Surrogate-model predictions

Q: What does estimated r2SCAN+rVV10 give for In (101) on top of LaGa2 (0001)?
A: The work of separation is 2 J/m2.

Q: What does estimated r2SCAN+rVV10 give for Cmcm ScGe(001) on Pm-3n Nb3Te(110)?
A: The work of separation is 3.36 J/m2.

Q: What does estimated r2SCAN+rVV10 give for monoclinic MoO2 (100) on top of ZnSnF6 (01-12) (remark: this method failed a lab check: work of separation)?
A: The work of separation is 1.37 J/m2.

Task: estimate the estimated r2SCAN+rVV10 result for PbS (100) on top of Li3N (10-10).
Answer: work of separation 0.89 J/m2